Approximate values from a learned model for possibly hypothetical materials:

ML-DFT-r2SCAN predicts that sodium orthoplumbate (space group P-1, #2) (remark: without LO-TO splitting) has a highest optical phonon frequency at Γ of 584 1/cm.